Neural-network predictions for real and hypothetical materials.

[ML-r2SCAN+rVV10] double-layer V2S5 (remark: this method failed a lab check): energy per unit area required to separate the layers = 0.324 J m-2
[ML-r2SCAN+rVV10 with HSE06 band edges] orthorhombic CdP2(100) with a tetragonal MgF2(110) overlayer: valence band offset of MgF2 with respect to CdP2 = -6.10 eV
[ML-HSE06 with spin–orbit coupling] interface of AlP with InAlSb (25% In) on a (001) In0.3125Ga0.6875P substrate (remark: this method failed a lab check): valence band offset of AlP with respect to In0.25Al0.75Sb = -1.85 eV
[ML-DFT (r2SCAN)] Ta0.39Al0.35La0.26O1.89 glass (remark: a learned potential made the glass): per-atom formation energy = -3.24 eV atom⁻¹